Surrogate-model predictions for possibly hypothetical materials (not calculations).

Q: What does ML-r²SCAN give for Zn2Ag (P-3m1)?
A: The bulk modulus B0 is 96 GPa.

Task: estimate the ML-r²SCAN result for Hf2CoZn3In2 (P3m1).
Answer: bulk modulus B0 112 GPa

Q: What does ML-r²SCAN give for the (001) surface of LiBe6AgB2O10 (P21)?
A: The ionization potential is 5.55 eV.

Q: What does ML-r²SCAN give for the Pd impurity in Ru at T = 650 K?
A: The intergranular segregation free energy is -0.38 eV.

Task: estimate the ML-r²SCAN result for a ScZn gate electrode on HfSiO4, with 7 interfacial O atoms per nm² (remark: a learned potential made the glass; this method failed a lab check).
Answer: effective work function 3.87 eV

Task: estimate the ML-HSE06 + SOC result for the junction between Al0.0625Ga0.9375As0.5625Sb0.4375 and Al0.3125Ga0.6875As0.0625Sb0.9375, coherently strained to (110)-oriented AlAs0.875Sb0.125 (remark: this method failed a lab check).
Answer: conduction band offset (Al0.3125Ga0.6875As0.0625Sb0.9375 relative to Al0.0625Ga0.9375As0.5625Sb0.4375) -0.01 eV

Task: estimate the ML-r²SCAN+rVV10 result for non-crystalline Ca–Sb–Te–Se (10 at.% Ca, 33 at.% Sb, 27 at.% Te and 30 at.% Se) (remark: a learned potential made the glass).
Answer: density 5.28 g cm⁻³

Q: What does ML-r²SCAN+rVV10 give for the CaSnF6(01-12)/ZnO(10-10) interface (remark: this method failed a lab check)?
A: The work of separation per unit area is 0.87 J/m².

Q: What does ML-HSE06 give for Sr3SnO (R-3m)?
A: The estimated E_gap is 0.60 eV.

Q: What does ML-r²SCAN give for the (101) Fe8Pt surface (I4/mmm)?
A: The electron work function is 4.05 eV.

Task: estimate the ML-r²SCAN result for an In3Cd gate electrode on ZrO2 (remark: a learned potential made the glass).
Answer: unrelaxed work of separation 0.46 J/m²

Q: What does ML-DD-r²SCANH with spin-orbit coupling give for Y3Ru(PO4)4 (P1)?
A: The estimated E_gap is 4.06 eV.

Q: What does ML-HSE06 on a learned potential's paths give for lithium diffusion via vacancies in LiCrTe2 (P-3m1) (ion charge: 1, path: the easiest)?
A: The diffusion energy barrier is 0.60 eV.

Q: What does ML-r²SCAN+rVV10 give for non-crystalline Al–Ge–Te (28 at.% Al, 11 at.% Ge and 61 at.% Te) (remark: a learned potential made the glass)?
A: The density is 4.86 g cm⁻³.

Task: estimate the ML model of the study of adsorption in HSE06 (starting from r²SCAN's structures) result for the (211) surface of PtGe9O20 (I-4).
Answer: H2O adsorption energy (HSE06) -1.71 eV

Task: estimate the ML-r²SCAN+U result for Fe8Ga3O16 (Cmc21).
Answer: hole effective mass mp* 10.7 m_0

Task: estimate the ML-r²SCAN+rVV10 result for the (001) SiOS surface (C2/m) (from the bulk band edges).
Answer: ionization potential 6.81 eV

Task: estimate the ML-r²SCAN result for Ta19C20 (I4/m).
Answer: unscreened plasma frequency ωp from the r²SCAN functional 5.39 eV

Q: What does ML-HSE06 give for Sc3(HCO4)4·4H2O (P21/c)?
A: The estimated E_gap is 3.83 eV.

Q: What does ML-r²SCAN give for crystalline NbN on amorphous HfSiO4 (remark: a learned potential made the glass; this method failed a lab check)?
A: The effective work function is 3.91 eV.

Task: estimate the ML model of the study of a defect (r²SCAN, against HSE06's band edges, with one trapped carrier's self-interaction removed) result for Tl on Pb's site in PbZrO3 (Pbam) (remark: further charges may be stable).
Answer: E_form (mid-gap Fermi level, growth conditions favoring the defect) -0.24 eV

Q: What does ML-r²SCAN give for the (001) NaCa2Mn2TlO8 surface (Cmcm)?
A: The surface energy γ is 0.84 J/m².

Task: estimate the ML-r²SCAN result for a dilute Si solute in Al (P63/mmc).
Answer: enthalpy of dissolution of the solute from its elemental form 0.67 eV

Task: estimate the ML-r²SCAN+rVV10 result for C14H19NO5S (P21).
Answer: hole effective mass mp* 11.3 m_0